| Crystal | Space group | System | Method | Remark | Result |
|---|---|---|---|---|---|
| CoGaO$_{5}$Sr$_{2}$ | Cmc2$_{1}$ | - | ML-r2SCAN+U+rVV10 | - | hole mass 5.6 m_e |
| In$_{0.3125}$Al$_{0.6875}$P/Al$_{0.4375}$Ga$_{0.5625}$As heterostructure grown on Ge(110) | - | - | ML-HSE06 with spin–orbit coupling | this method failed a lab check | hole barrier from the first layer into the second -0.59 eV |
| (NH4)2Cd3(SeO4)3(OH)2·2H2O | Cmc21 | - | ML-HSE06 hybrid DFT | - | estimated band gap 5.17 eV |
| Ag$_{43}$Sb$_{41}$Ge$_{16}$ glass | - | - | ML-r2SCAN+rVV10 | a learned potential made the glass | Young's modulus 43.5 GPa |
| AlHf$_{2}$O | R-3m | - | ML-r2SCAN meta-GGA | - | plasma frequency 4.79 eV |
| Fm-3m Co2FeAl(111) on P-3m1 BaMg2As2(0001) | - | - | ML-r2SCAN+rVV10 with HSE06 band edges | this method failed a lab check | electron barrier 0.30 eV |
| FeSe$_{2}$ (010) (Pnnm) on top of MgMoO$_{4}$ (010) (C2/m) | - | - | ML-r2SCAN+rVV10 with HSE06 band edges | - | valence offset (film less substrate) 2.98 eV |
| CaS$_{4}$Sc$_{2}$ | Pnma | La substituting for Ca | ML-r2SCAN with HSE06 band edges | further charges may be stable | transition level above valence band (+1/0) 2.24 eV |
| Bi$_{2}$NbNi$_{4}$Pd$_{4}$ | I4/mmm | - | ML-r2SCAN meta-GGA | - | shear modulus 35.1 GPa |
| Cs5CuBi2 | R-3m | - | ML-HSE06 hybrid DFT | - | electronic permittivity 6.59 |
| KNbS$_{14}$W$_{6}$ | I-43m | - | ML-r2SCAN+rVV10 | without LO-TO splitting | top optical phonon 441 cm-1 |
| amorphous Hf36Al33Mg16Si15 oxide | - | - | ML-r2SCAN with HSE06's shift | a learned potential made the glass; this method failed a lab check | estimated Tauc gap 5.87 eV |